ML-r²SCAN gives AgInW2O8 (I-4) a longitudinal d_max of 3.5 pC/N.
ML-r²SCAN gives Li2Ti7Bi6O24 (P31m, #157) a longitudinal d_max of 66.7 pC/N.
ML-r²SCAN gives TlFeS3 (Cc) a longitudinal d_max of 21.2 pC/N.
ML-r²SCAN+U and HSE06 predicts that Mg2AsO3(PO4) (Cm, #8) has a longitudinal d_max of 8.5 pC/N.
ML-r²SCAN+rVV10 and r²SCAN gives Ag2CdSiTe3Po (Cm) a longitudinal d_max of 4.3 pC/N.
ML-r²SCAN predicts that RbAlSe2 (P-4m2, #115) has a longitudinal d_max of 2.0 pC/N.
ML-r²SCAN gives Gd3(TeO6)(BO3) (P63, #173) a longitudinal d_max of 2.5 pC/N.
ML-r²SCAN gives RaAg2GeSe4 (I222) a longitudinal d_max of 2.3 pC/N.
ML-r²SCAN+rVV10 and r²SCAN gives Na9Ta4Ag3Te8O8 (Pm) a longitudinal d_max of 7.2 pC/N.
ML-r²SCAN gives Sr15Lu8Ti6O39 (Pc, #7) a longitudinal d_max of 3.6 pC/N.
ML-r²SCAN predicts that Cu3NbTeSe2S (Cm, #8) has a longitudinal d_max of 3.5 pC/N.
ML-r²SCAN predicts that Cd2Si2As3P (C2) has a longitudinal d_max of 1.0 pC/N.